Estimated by a model fitted to DFT

ferroelectric orthorhombic HfO2, B–Si defect pair (B_Hf–Si_O); ML-HSE06; binding energy (positive if they attract) (B_Hf(-3) + Si_O(-2) → B_Hf–Si_O(-5)) 0.52 eV